# ML estimates for known or invented materials (not first-principles results)

[ML-r²SCAN+rVV10] C2/c VS4(11-1)/Fm-3m InTe(110) stack (remark: this method failed a lab check): interface separation energy = 0.31 J/m²
[ML-r²SCAN] Co2AgSc3 [P-3m1], (12-34) face: work function = 3.45 eV
[ML-r²SCAN] amorphous Ge39La20Te41 (remark: a learned potential made the glass): static relative permittivity = 27.6
[ML-HSE06] cubic antiperovskite K3OBr, substitutional Ba impurity at the K site (remark: further charges may be stable): (+1/0) donor level above the valence band = 2.23 eV
[ML-r²SCAN+rVV10 with HSE06 band edges] Pnnm OsAs2(010) on P3121 GeO2(10-10): valence band offset Ev(OsAs2) − Ev(GeO2) = 2.77 eV
[ML-r²SCAN] Bi2BeTaCsO7 [Pa-3]: predicted E_gap = 3.38 eV
[ML-r²SCAN] amorphous Ni51La34Ti15 (remark: a learned potential made the glass): E_form = -0.23 eV per atom
[ML-r²SCAN+rVV10 with HSE06 band edges] P4_2/mnm ZnF2(101)/R-3m KNdTe2(10-14) (remark: 4f levels left out): valence band offset Ev(ZnF2) − Ev(KNdTe2) = -4.33 eV
[ML-r²SCAN+rVV10] Be7Cd3Br16 [Pm]: shear modulus = 8.2 GPa
[ML-PBE0] Ti15CeO32 [P1]: heat of formation = -3.26 eV per atom
[ML-r²SCAN with HSE06 band edges] ferrous thiocyanate (Fe(SCN)2) [C2/m], S self-interstitial (remark: further charges may be stable): (0/-1) acceptor level above the valence band = 1.80 eV
[ML-r²SCAN+rVV10] Sr2LaMoO5N [Cmc21] (remark: without LO-TO splitting): maximum zone-center phonon frequency (no LO-TO splitting) = 1004 cm⁻¹
[ML-r²SCAN] crystalline Hf on HfSiO4 (remark: a learned potential made the glass): work of separation with slabs frozen at the interface geometry = 3.13 J/m²
[ML-r²SCAN+rVV10] C2/c SrGa4O7(100)/P2_1/c La2SiO5(10-1) stack (remark: this method failed a lab check): interface separation energy = 1.68 J/m²
[ML-r²SCAN+rVV10] amorphous Al2O3-La2O3-Y2O3-HfO2 (molar ratio 30.2:28.4:13.8:27.6) (remark: a learned potential made the glass): Young's modulus = 106 GPa
[ML-r²SCAN] Mg3Fe on ZrO2 (remark: a learned potential made the glass): work of separation with slabs frozen at the interface geometry = 1.87 J/m²
[ML-r²SCAN+rVV10 with HSE06 band edges] Fm-3m ZrC(100)/P-3m1 SnS2(0001) contact (remark: this method failed a lab check): n-type barrier height = 0.28 eV
[ML-r²SCAN] ScPt2Si2 [P4/nmm]: heat of formation = -1.01 eV per atom
[an ML model of the study of adsorption in HSE06 (starting from r²SCAN's structures)] Fe2Rh3Ga [P-3m1], (10-14) surface: C adsorption energy (HSE06) = 2.19 eV
[ML-r²SCAN] TaIn2O5 [P2/c] (remark: without LO-TO splitting): maximum zone-center phonon frequency (no LO-TO splitting) = 820 cm⁻¹
[ML-r²SCAN+U] Cr5NiO9 [P-3], neutral Cr-site vacancy, Cr-rich: energy of formation = 5.98 eV
[ML-r²SCAN] ZnSrNaKF6 [Cm]: CBM effective mass = 0.57 mₑ
[ML-r²SCAN+rVV10] Zr3NTe [P2_1/m]: predicted E_gap = 0.00 eV
[ML-r²SCAN+rVV10] Ir(001) on Al-ended Nb2AlC(0001) (211 MAX structure) (remark: this method failed a lab check): work of interfacial separation per unit area = 5.58 J/m²
[ML-r²SCAN+rVV10] Ga2TlKTe3 [C2/m], (10-1) face: VBM depth below vacuum = 4.45 eV
[ML-r²SCAN] GaSiHS [Pnma]: shear modulus = 18.8 GPa
[ML-r²SCAN] Ba12Zn4SbIrAu4 [Amm2], (010) surface: work function = 2.29 eV
[ML-r²SCAN+rVV10] Ga2RaO4 [I-4]: shear modulus = 29.3 GPa
[ML-r²SCAN with hybrid band edges] Hf2Sc2O7 on a Ga2AsP substrate (remark: a learned potential made the glass; this method failed a lab check): conduction band offset (CBO, barrier for electrons) = 1.65 eV
[an ML model of a dielectric-dependent hybrid with spin–orbit coupling] BaSn0.5Ge0.5O3/CaHf0.25Sn0.75O3 heterojunction, pseudomorphic on SrZrO3(001) (remark: this method failed a lab check): conduction band offset Ec(CaHf0.25Sn0.75O3) − Ec(BaSn0.5Ge0.5O3) = 2.84 eV
[ML-r²SCAN+rVV10] Mg3P2 [P-3m1], (02-21) surface: VBM depth below vacuum = 4.24 eV
[ML-r²SCAN] HfSc4B7 [P6/mmm]: B0 = 177 GPa